Surrogate-model predictions

1. baddeleyite-type HfO2, bromine on the oxygen site paired with an extra, interstitial copper atom: ML-predicted HSE06 binding energy when E_F lies at the host's own trapped hole's level -1.54 eV
2. SiC (F-43m), N_Si bound to a nearest-neighbour Si vacancy [+1], 3C: surrogate HSE06 migration barrier 7.37 eV